{"compound": "BaAl2Ge", "space_group": "P21/m", "method": "ML-r2SCAN", "mean linear thermal expansion at 300 K [ppm/K]": 14.5}
{"compound": "orthorhombic SrYGa3O7", "space_group": "Cmm2", "method": "ML-r2SCAN, quasi-harmonic to first order", "mean linear thermal expansion at 300 K by r2SCAN [10⁻⁶/K]": 7.7}
{"compound": "orthorhombic CaSiN2", "space_group": "Pna21", "method": "ML-r2SCAN", "mean linear thermal expansion at 300 K [ppm/K]": 5.4}
{"compound": "monoclinic FeCoCu2Ir2S8", "space_group": "Cm", "method": "ML-r2SCAN, quasi-harmonic to first order", "mean linear thermal expansion at 300 K by r2SCAN [10⁻⁶/K]": 8.0}